Learned estimates of DFT results for real and hypothetical materials

Calculations on BCoZr [Cmmm, no. 65] with ML-r²SCAN yield a Debye temperature (Θ$_D$) of 575 K. With ML-r²SCAN, we obtain for Ca$_3$HfO$_6$ [R-3, no. 148] a Debye temperature (Θ$_D$) of 404 K. Calculations on Au$_5$Ga$_2$Zn$_5$ [P-1, no. 2] with ML-r²SCAN yield a Debye temperature (Θ$_D$) of 177 K. Calculations on Al$_2$RhY [Cmcm, no. 63] with ML-r²SCAN yield a Debye temperature (Θ$_D$) of 353 K. With ML-r²SCAN, we obtain for InSc$_4$WY$_2$ [R-3m, no. 166] a Debye temperature (Θ$_D$) of 282 K. Calculations on Ag$_5$Ca$_4$Cu$_2$Zn$_5$ [P-3, no. 147] with ML-r²SCAN yield a Debye temperature (Θ$_D$) of 217 K. Calculations on USb [Fm-3m] with ML-r2SCAN+rVV10 yield a Debye temperature (Θ$_D$) of 205 K. With ML-r²SCAN, we obtain for C$_2$NbSn$_2$V$_3$ [P3m1, no. 156] a Debye temperature (Θ$_D$) of 450 K. Calculations on In$_2$S$_2$Te [Cc, no. 9] with ML-r2SCAN+rVV10 yield a Debye temperature (Θ$_D$) of 183 K. Calculations on Ba$_6$Cs$_2$O$_2$W [P-31m, no. 162] with ML-r2SCAN+rVV10 yield a Debye temperature (Θ$_D$) of 106 K. Calculations on Cu$_2$P$_2$SiSnTe$_7$ [P3m1, no. 156] with ML-r2SCAN+rVV10 yield a Debye temperature (Θ$_D$) of 195 K. Calculations on Ho$_2$S$_4$Sr [Pnma, no. 62] with ML-r²SCAN yield a Debye temperature (Θ$_D$) of 296 K. Calculations on Mg8Rh2In [C2/m] with ML-r²SCAN yield a Debye temperature (Θ$_D$) of 316 K. Calculations on Au$_2$Ca$_3$Pt$_7$ [R-3m, no. 166] with ML-r²SCAN yield a Debye temperature (Θ$_D$) of 251 K. With ML-r2SCAN+U, we obtain for B$_2$MnO$_{10}$P$_2$ [P2$_1$/c, no. 14] a Debye temperature (Θ$_D$) of 629 K. Calculations on C$_4$Ca$_2$Cd [Fd-3m, no. 227] with ML-r2SCAN+rVV10 yield a Debye temperature (Θ$_D$) of 425 K.